# Values estimated by a neural network for known or invented materials (not first-principles results)

Calculations on rhombohedral NaYSe₂ (R3̄m) with ML-r2SCAN+rVV10 and HSE06 yield a total (electronic + ionic) dielectric constant of 12.3.

With ML-r2SCAN, we obtain for rhombohedral ZnBe₄Te₄S (R3m) (temperature: 300) an isotopically pure average lattice thermal conductivity at 300 K (r2SCAN, BTE) of 32.0 W m-1 K-1.

Calculations on the (1 2 0) face of triclinic BaCr₁₀S₁₆ (P1̄) with ML-r2SCAN yield a surface formation energy of 0.70 J/m^2.

With ML-r2SCAN, we obtain for GaCoSbZr (Pmmm) an estimated band-gap energy of 0.00 eV.

With ML-r2SCAN with HSE06 band edges, we obtain for InAlAs₂(001) covered by WIr₃ (remark: this method failed a lab check) an electron barrier height of 0.64 eV.

With ML-r2SCAN, we obtain for triclinic Na₈ThMo₆O₂₄ (P1̄) a me* of 19.5 m0.

With ML-r2SCAN with HSE06 band edges, we obtain for In₂AsP(110) covered by TiB₂ (remark: this method failed a lab check) an electron barrier height of -0.13 eV.

Calculations on tetragonal CdHg₇Se₈ (P4/m) with ML-HSE06 yield a high-frequency dielectric constant ε∞ of 9.0.

Calculations on amorphous Si84Al9Y7 oxide with ML-r2SCAN (remark: a learned potential made the glass) yield an estimated electronic gap counting tail states of 4.95 eV.

With ML-HSE06, we obtain for tetragonal Zn₂PdO₃ (P4₂/mmc) an estimated band-gap energy of 1.89 eV.

Calculations on the (0 1 0) face of monoclinic Hf₂Ti₅In₅ (C2/m) with ML-r2SCAN yield a work function Φ of 4.26 eV.

With ML-r2SCAN+rVV10 with HSE06 band edges, we obtain for Fe on Na's site in RbNaLiAlTe3 (P4/nmm) (remark: further charges may be stable) a (0/+) thermodynamic transition level above the valence band edge of 1.35 eV.

With ML-HSE06 + SOC, we obtain for the Si₀.₇₅Ge₀.₁₂₅Sn₀.₁₂₅/SiSn (6.25% Sn) interface (substrate: Si₀.₈₇₅Ge₀.₁₂₅(001)) (remark: this method failed a lab check) an Ev(Si₀.₇₅Ge₀.₁₂₅Sn₀.₁₂₅) - Ev(Si₀.₉₃₇₅Sn₀.₀₆₂₅) of 0.35 eV.

With ML-HSE06, we obtain for trigonal Np₂CoSnAs₅ (P321) an estimated band-gap energy of 0.00 eV.

Calculations on monoclinic B₁₁H₁₀Cl₂Se₂ (Cc) with ML-HSE06 yield an estimated band-gap energy of 4.11 eV.

With an ML model of the study of adsorption in HSE06+D4 (starting from r2SCAN's structures), we obtain for the (3 1 4) face of tetragonal Ta₄OsAu₂ (I4/mmm) an E_ads of CO (HSE06+D4) of -2.85 eV.

With ML-r2SCAN+rVV10, we obtain for orthorhombic La₆CoAs₂ (Pmc2₁) a formation energy of -0.77 eV/atom.

With ML-r2SCAN, we obtain for tetragonal CaLaAl₂Ge₂Pd₄ (P4/mmm) a bulk modulus of 100 GPa.

With ML-r2SCAN, we obtain for a neutral missing Pd atom in tetragonal MnPdPtCu (I4̄m2) (Pd-rich) a defect formation enthalpy ΔHf of 1.63 eV.

Calculations on migration of the Be interstitial in monoclinic BeSiO₃ (C2/c) (ion charge: 2, path: the easiest) with ML-r2SCAN on a learned potential's paths yield a migration energy of 0.88 eV.

Calculations on the In₀.₃₁₂₅Ga₀.₆₈₇₅As₀.₃₇₅Sb₀.₆₂₅/ZnCdSe (18.75% Zn) interface (substrate: AlAs₀.₂₅Sb₀.₇₅(001)) with ML-HSE06 + SOC (remark: this method failed a lab check) yield an Ec(Zn₀.₁₈₇₅Cd₀.₈₁₂₅Se) - Ec(In₀.₃₁₂₅Ga₀.₆₈₇₅As₀.₃₇₅Sb₀.₆₂₅) of -0.19 eV.

With ML-r2SCAN, we obtain for a-SiO₂/a-HfO₂ (oxide layer: 50% P + 50% Zr) (remark: a learned potential made the glass; this method failed a lab check; the HfO2 is largely crystalline) a threshold voltage shift of -0.293 V.

Calculations on tetragonal sodium niobium oxide (NaNbO₃) (P4/mbm) with ML-r2SCAN yield an ε∞ (r2SCAN) of 5.37.

Calculations on Al-terminated 211 MAX-structured Ta₂AlC(0001) with an Os(0001) overlayer with ML-r2SCAN+rVV10 (remark: this method failed a lab check) yield a work of separation W_sep of 4.91 J/m^2.

Calculations on CsSrTe2Pd8S2 (I-4m2) with ML-r2SCAN+rVV10 yield a modulus of rigidity (G) of 24.0 GPa.

With ML-r2SCAN, we obtain for the (103) surface of Sc4NiRe3 (I4/mmm) a surface formation energy of 1.86 J/m^2.

Calculations on amorphous MgO on Ga2AsSb with ML-r2SCAN with hybrid band edges (remark: a learned potential made the glass; this method failed a lab check) yield a conduction band offset (CBO, MgO minus Ga₂AsSb) of 2.01 eV.

Calculations on P42/mnm TaO2(110) on Fm-3m Ni(110) with ML-r2SCAN+rVV10 (remark: this method failed a lab check) yield a work of separation W_sep of 2.20 J/m^2.

Calculations on a substitutional Ti impurity at the Al site in rhombohedral GaAlP₂ (R3m) with ML-HSE06 (remark: further charges may be stable) yield a (0/+) thermodynamic transition level above the valence band edge of 0.80 eV.

Calculations on CaTi(AsO4)2 (I-4m2) with ML-r2SCAN yield an estimated band-gap energy of 2.86 eV.

Calculations on orthorhombic BaVOF₄ (Fdd2) with ML-r2SCAN+U yield a me* of 17.0 m0.

With ML-r2SCAN, we obtain for trigonal Be₂₇PoS₂₆ (P3m1) a me* of 0.55 m0.